Task: estimate the ML-r2SCAN+rVV10 shifted to the HSE06 gap result for C$_{6}$H$_{22}$I$_{4}$N$_{2}$Zr (P-1, triclinic).
Answer: ideal solar cell efficiency for a 0.5 μm thick absorber with direct absorption only 2 %

Q: What does ML-r2SCAN+rVV10 shifted to the HSE06 gap give for C$_{6}$H$_{5}$FNa$_{2}$O (P2$_{1}$/c, monoclinic)?
A: The ideal solar cell efficiency for a 0.5 μm thick absorber with direct absorption only is 0 %.

Q: What does ML-r2SCAN shifted to the HSE06 gap give for the zirconium cobalt iridium fluoride ZrCo$_{3}$IrF$_{11}$ (Pmmn, orthorhombic)?
A: The ideal solar cell efficiency for a 0.5 μm thick absorber with direct absorption only is 0 %.

Q: What does ML-r2SCAN+rVV10 shifted to the HSE06 gap give for Al$_{2}$In$_{2}$GaPSe$_{7}$ (Pm, monoclinic)?
A: The ideal solar cell efficiency for a 0.5 μm thick absorber with direct absorption only is 18 %.

Q: What does ML-r2SCAN shifted to the HSE06 gap give for Ba$_{3}$Ca$_{6}$Mg$_{2}$ZnF$_{24}$ (I4/mmm, tetragonal)?
A: The ideal solar cell efficiency for a 0.5 μm thick absorber with direct absorption only is 0 %.

Task: estimate the ML-r2SCAN+rVV10 shifted to the HSE06 gap result for Sn$_{7}$H$_{11}$LaN$_{10}$O$_{6}$ (I2$_{1}$2$_{1}$2$_{1}$, orthorhombic).
Answer: ideal solar cell efficiency for a 0.5 μm thick absorber with direct absorption only 3 %

Q: What does ML-r2SCAN+U+rVV10 shifted to the HSE06 gap give for Hg2CoF6 (P-31m)?
A: The ideal solar cell efficiency for a 0.5 μm thick absorber with direct absorption only is 6 %.

Q: What does ML-r2SCAN+rVV10 shifted to the HSE06 gap give for Cs$_{2}$SiSeAs$_{2}$ (C2/m, monoclinic)?
A: The ideal solar cell efficiency for a 0.5 μm thick absorber with direct absorption only is 13 %.

Q: What does ML-r2SCAN+rVV10 shifted to the HSE06 gap give for CsCeSe2F (P21/m)?
A: The ideal solar cell efficiency for a 0.5 μm thick absorber with direct absorption only is 18 %.

Task: estimate the ML-r2SCAN+rVV10 shifted to the HSE06 gap result for Li4Bi4Te7Se2 (P1).
Answer: ideal solar cell efficiency for a 0.5 μm thick absorber with direct absorption only 25 %

Q: What does ML-r2SCAN+rVV10 shifted to the HSE06 gap give for CsCdInBr6 (P312)?
A: The ideal solar cell efficiency for a 0.5 μm thick absorber with direct absorption only is 0 %.

Task: estimate the ML-r2SCAN+rVV10 shifted to the HSE06 gap result for Sb$_{2}$H$_{2}$Cl$_{2}$N$_{2}$SnS$_{2}$ (P2$_{1}$2$_{1}$2$_{1}$, orthorhombic).
Answer: ideal solar cell efficiency for a 0.5 μm thick absorber with direct absorption only 5 %

Task: estimate the ML-r2SCAN shifted to the HSE06 gap result for KRbSb4As2O16 (R3).
Answer: ideal solar cell efficiency for a 0.5 μm thick absorber with direct absorption only 0 %

Task: estimate the ML-r2SCAN+rVV10 shifted to the HSE06 gap result for LiGaGe2Si5As2 (Cm).
Answer: ideal solar cell efficiency for a 0.5 μm thick absorber with direct absorption only 15 %

Task: estimate the ML-r2SCAN+rVV10 shifted to the HSE06 gap result for YPO3 (P63/mmc).
Answer: ideal solar cell efficiency for a 0.5 μm thick absorber with direct absorption only 0 %

Task: estimate the ML-r2SCAN+U shifted to the HSE06 gap result for Ca4CoNbO8 (P21212).
Answer: ideal solar cell efficiency for a 0.5 μm thick absorber with direct absorption only 1 %

Task: estimate the ML-r2SCAN shifted to the HSE06 gap result for BaAs2TeS8 (R-3).
Answer: ideal solar cell efficiency for a 0.5 μm thick absorber with direct absorption only 24 %

Q: What does ML-r2SCAN+rVV10 shifted to the HSE06 gap give for CrSb$_{2}$O$_{8}$ (C2/m, monoclinic)?
A: The ideal solar cell efficiency for a 0.5 μm thick absorber with direct absorption only is 8 %.

Task: estimate the ML-r2SCAN+rVV10 shifted to the HSE06 gap result for Si$_{2}$H$_{7}$N$_{3}$O$_{3}$ (P2$_{1}$, monoclinic).
Answer: ideal solar cell efficiency for a 0.5 μm thick absorber with direct absorption only 0 %

Q: What does ML-r2SCAN+U shifted to the HSE06 gap give for Ac$_{3}$Sb$_{2}$VO$_{9}$ (P-3m1, trigonal)?
A: The ideal solar cell efficiency for a 0.5 μm thick absorber with direct absorption only is 21 %.

Task: estimate the ML-r2SCAN shifted to the HSE06 gap result for LiGaGe$_{2}$N$_{4}$ (I-42m, tetragonal).
Answer: ideal solar cell efficiency for a 0.5 μm thick absorber with direct absorption only 2 %

Q: What does ML-r2SCAN shifted to the HSE06 gap give for the rubidium silver ytterbium fluoride Rb$_{2}$AgYbF$_{6}$ (P2$_{1}$/c, monoclinic)?
A: The ideal solar cell efficiency for a 0.5 μm thick absorber with direct absorption only is 0 %.

Task: estimate the ML-r2SCAN shifted to the HSE06 gap result for the sodium lanthanum tin oxide NaLaSn$_{2}$O$_{6}$ (Imm2, orthorhombic).
Answer: ideal solar cell efficiency for a 0.5 μm thick absorber with direct absorption only 0 %

Task: estimate the ML-r2SCAN+U shifted to the HSE06 gap result for the strontium yttrium iron oxide SrYFe$_{2}$O$_{5}$ (Pmma, orthorhombic).
Answer: ideal solar cell efficiency for a 0.5 μm thick absorber with direct absorption only 11 %